Machine-learning estimates, not calculations

Pm-3m MgPd(110) on Pm-3m ThRh3(100) by ML-predicted r2SCAN+rVV10 => work of separation 3.11 J/m²
hexagonal NbSi2(10-10)/tetragonal CuInSe2(110) by ML-predicted r2SCAN+rVV10 (remark: this method failed a lab check: work of separation) => work of separation 1.5 J/m²
tetragonal Ta2Se(001)/hexagonal WN(0001) by ML-predicted r2SCAN+rVV10 => work of separation 1.5 J/m²
hcp Os(10-10)/orthorhombic Ca2Si(001) by ML-predicted r2SCAN+rVV10 (remark: this method failed a lab check: work of separation) => work of separation 3 J/m²
L10 MnPt(110)/CsCl-type TbZn(111) by ML-predicted r2SCAN+rVV10 => work of separation 3.37 J/m²
rhombohedral Sb2TeSe2(0001)/cubic ZnSe(111)A by ML-predicted r2SCAN+rVV10 => work of separation 0.32 J/m²
oP10-CrB4(100)/bcc Li(110) by ML-predicted r2SCAN+rVV10 => work of separation 3.55 J/m²
AlB2-type YSi2(10-11)/WC-type ZrTe(10-11) by ML-predicted r2SCAN+rVV10 => work of separation 1.85 J/m²
tetragonal Pd4Se(100)/hexagonal BaAg5(0001) by ML-predicted r2SCAN+rVV10 => work of separation 2.88 J/m²
trigonal BiPO4(10-10)/zircon-type TbAsO4(100) by ML-predicted r2SCAN+rVV10 => work of separation 1.02 J/m²
cubic ZrRu(100)/orthorhombic PtGe(011) by ML-predicted r2SCAN+rVV10 => work of separation 3.36 J/m²
Pm-3m YbHg(110) on P-31m Ta2N(10-10) by ML-predicted r2SCAN+rVV10 => work of separation 2.78 J/m²
P-3m1 ZrTe2(0001) on Cmcm HfTe5(010) by ML-predicted r2SCAN+rVV10 => work of separation 0.24 J/m²
cubic Ge(110)/orthorhombic SrZrO3(001) by ML-predicted r2SCAN+rVV10 => work of separation 1.35 J/m²
tetragonal SrO2(001)/cubic PtP2(100) by ML-predicted r2SCAN+rVV10 => work of separation 1.69 J/m²
trigonal Ta2C(0001)/zinc-blende BeTe(111)B by ML-predicted r2SCAN+rVV10 (remark: this method failed a lab check: work of separation) => work of separation 2.05 J/m²